Within ML-RPBE, MgNi5P (0 0 1) in P4/mmm is found to have an adsorption energy of OOH by RPBE of 3.00 eV.
Within ML-r2SCAN+rVV10, ThHf2O6 (10-11) in P-31m is found to have a surface energy of 1.30 J/m².
Within ML-DD-RSH-CAM with spin-orbit coupling, Mg3Se2O in Cc is found to have a predicted band gap of 4.40 eV.
An Ag vacancy in silver indium tungstate in P1 (in the growth that favours it most) was studied in ML-r2SCAN with HSE06 band edges (remark: further charges may be stable), where its formation energy with Fermi level in mid gap equals 0.15 eV.
Within ML-r2SCAN, Zr2Si on GaP(110) is found to have an interface energy of 0.23 J/m².
Within ML-HSE06, EuH3 in P-3c1 is found to have a predicted band gap of 0.55 eV.
Ni incorporated on the Mo sublattice in molybdenum ditelluride in P-6m2 was studied in ML-r2SCAN+rVV10 with HSE06 band edges (remark: further charges may be stable), where its transition level above valence band (+1/0) equals 0.30 eV.
BiCrGeO5 in C2/c was studied in ML-r2SCAN+U (remark: without LO-TO splitting), where its top optical phonon equals 812 cm⁻¹.
Within an ML model of the study of a defect (r2SCAN+rVV10, against HSE06's band edges), Er incorporated on the Ag sublattice in Ag2HgGeTe2Se2 in C2 (remark: further charges may be stable) is found to have a defect's formation energy in mid-gap, under the growth that favours it of 1.87 eV.
Within ML-r2SCAN with hybrid band edges, the 4H-SiC/a-Er0.6Ba0.4O1.11N0.12 interface (remark: a learned potential made the glass; this method failed a lab check; 4f levels left out) is found to have an electron barrier of -0.13 eV.
the interface of Sn0.03125Ge0.96875 with Si, coherently strained to (001)-oriented Si0.25Ge0.75 was studied in ML-HSE06 with spin–orbit coupling (remark: this method failed a lab check), where its hole barrier from the first layer into the second equals 0.74 eV.
Within ML-r2SCAN, the (110) surface of Nb4V3Mo4 in C2/m is found to have a work function of 3.87 eV.
Co7Mn2V3O12 in P-1 was studied in ML-r2SCAN+U, where its shear modulus equals 70 GPa.
Within ML-r2SCAN+rVV10, ZrN(100) with a Mo3Ge(100) overlayer, lattice match 2 (remark: this method failed a lab check) is found to have a work of separation of 2.74 J/m².
Within ML-HSE06, the (31-1) surface of Sc16Ga16As8P23N in Cm (from the bulk band edges) is found to have an ionization potential of 4.98 eV.
K2HgSe (1 1 1) in Fm-3m was studied in ML-r2SCAN, where its surface energy equals 0.24 J/m².
Ca2RuGaN in P4/mmm was studied in ML-r2SCAN, where its predicted band gap equals 0.00 eV.
a film of PtCoO2(0001) on InF3(11-20) was studied in ML-r2SCAN+rVV10 with HSE06 band edges (remark: this method failed a lab check), where its electron barrier equals 1.25 eV.
Within ML-r2SCAN, ordered InSe0.75S0.25 in P-1 is found to have a mean lattice thermal conductivity with one isotope of each element at 300 K by the Boltzmann equation in r2SCAN of 2.32 W/(m K).
Within ML-r2SCAN, Ta3Mn2GeSbTe7 in P63/mmc is found to have an energy of formation of -0.28 eV per atom.
amorphous Ca51Si31Zr18 oxide was studied in ML-r2SCAN with HSE06's shift (remark: a learned potential made the glass; this method failed a lab check), where its predicted Tauc gap equals 5.67 eV.
the interface of Zn0.75Mg0.25Se0.375Te0.625 with Mg0.75Zn0.25S, coherently strained to (001)-oriented Si was studied in ML-HSE06 with spin–orbit coupling (remark: this method failed a lab check), where its hole barrier from the first layer into the second equals 2.17 eV.
amorphous Ga64In28Si8 oxide was studied in ML-r2SCAN (remark: a learned potential made the glass), where its static dielectric constant equals 12.0.
Within ML-r2SCAN with HSE06 band edges, La2Sb deposited on AlGaN2(10-10) (remark: this method failed a lab check) is found to have an electron barrier of 1.61 eV.
FeTa2O7 in Cm was studied in ML-r2SCAN (remark: without LO-TO splitting), where its top optical phonon equals 920 cm⁻¹.
Within an ML model of a learned potential, amorphous Si0.87Y0.08Ta0.05O1.985 is found to have a density of 2.64 g/cm³.
A Mg vacancy in Ca7Mg2Sb2Te6 in P-3m1 was studied in ML-HSE06 (remark: further charges may be stable), where its transition level above valence band (+1/0) equals 0.04 eV.
Within ML-r2SCAN+rVV10 with HSE06 band edges, Im-3m Mo(100) on R-3m AgScO2(01-12) (remark: this method failed a lab check) is found to have an electron barrier of 1.01 eV.
amorphous As30Ge26S19Se25 was studied in ML-r2SCAN (remark: a learned potential made the glass), where its static dielectric constant equals 11.6.
Within ML-r2SCAN with HSE06 band edges, a Se vacancy in Tl2Hg(SeO3)2 in R-3m (remark: further charges may be stable) is found to have a transition level above valence band (+1/0) of 1.16 eV.
Within ML-HSE06, Cs6Na3MnV2F18 in P1 is found to have a predicted band gap of 2.85 eV.
Within ML-r2SCAN+rVV10 with HSE06 band edges, the Be(0001)–BeAl2O4(100) interface is found to have an electron barrier of 4.92 eV.